Surrogate-model predictions for known or invented materials (not simulated directly).

Calculations on the Sc-Ti-Zn compound ScTi₃Zn₄ (#123) with ML-r2SCAN yield a mean interband ε2 from 800 to 2500 nm of 30.

With ML-r²SCAN+rVV10, we obtain for non-crystalline silicon yttrium phosphorus oxynitride (Y/(Si+Y+P) = 0.24, P/(Si+Y+P) = 0.18, N/(N+O) = 0.35) (remark: a learned potential made the glass) a mean bond length of 1.90 Å.

With ML-r²SCAN+rVV10, we obtain for AuSbF₆ (#2) a cohesive energy of 3.4 eV/atom.

Calculations on gadolinium manganese oxide (Gd₃MnO₆) (#36) (300 K) with ML-r²SCAN+U yield a tunnelling percent of conductivity of 11.

Calculations on Ag3CrCl2F6 (P-1) with ML-r²SCAN+U yield a lowest plasma frequency of 0.4 eV.

Calculations on the Na-Au-Zn compound Na₆Au₂Zn (#12) with ML-r2SCAN yield a Young's modulus of 19 GPa.

With ML-r2SCAN, we obtain for the (0001) surface of GdY3S6 (P63/mmc) (from the bulk band edges) an electron affinity of 4.5 eV.

With ML-r²SCAN+SOC, we obtain for magnesium scandium sulfide (#63) a conduction spin splitting coefficient α of 0.000 eV Å.

Calculations on TbCd2 (P6/mmm) with ML-r2SCAN yield a permittivity at 633 nm (ε1) of -6.

With ML-r2SCAN, we obtain for hafnium molybdenum germanide (Hf₂MoGe₂) (#127) a mean interband ε2 from 800 to 2500 nm of 37.

With ML-r²SCAN+U shifted to the HSE06 gap, we obtain for Tl₂UI₂Cl₄ (#12) a Abbe number of 23.

Calculations on OsOI₂ (#71) with ML-r²SCAN+rVV10 shifted to the HSE06 gap yield a refractive index at 589 nm (along c) of 2.8.

With ML-r2SCAN, we obtain for the Ba-Pd-Ga-Sn compound BaPd₂GaSn (#107) a universal anisotropy index of 1.6.

With ML-r2SCAN, we obtain for the Sr-Sc-Ir compound Sr₄Sc₃Ir₂ (#12) a transverse sound speed of 1.7 km/s.

Calculations on Ag₃SnGe₆Ir₃Pt₃ (#22) with ML-r2SCAN yield an interband ε2 (1.5 eV) of 24.

Calculations on K₂HBF₆ (#139) with ML-r²SCAN shifted to the HSE06 gap yield a birefringence at 589 nm of 0.012.

With ML-r2SCAN, we obtain for ordered Mg₀.₅Cd₁.₅Al₂.₂₅Ga₀.₇₅Bi (#156) an interband ε2 (2 eV) of 33.

Calculations on Cs2TlVBr6 (R-3m) with ML-r²SCAN+U yield an elastic constant (C13) of 14 GPa.

With ML-r2SCAN, we obtain for Sr2CaLa3Al3O12 (Ama2) (at 300 K) a lattice thermal conductivity in 100 nm grains of 2.8 W/(m K).

With ML-r²SCAN+rVV10 shifted to the HSE06 gap, we obtain for Al₆GeSbH₁₄C₁₂ (#2) an onset of direct absorption at 1 per μm of 2.2 eV.

Calculations on CaFeNbO₄Br₂ (#5) with ML-r²SCAN+U yield a largest spin moment within a sphere of 4.0 μB.

With ML-r2SCAN, we obtain for the Ba-Mg-Zn compound Ba₂Mg₂Zn₁₅ (#166) a colour CIELAB (L*) of 89.

With ML-r2SCAN, we obtain for Pu₂H₄S (#166) a net moment of 0.00 μB/atom.

Calculations on uranium nickel carbide (U₂NiC₂) (#139) with ML-r2SCAN yield a size of the spin polarisation at Fermi level of 32 %.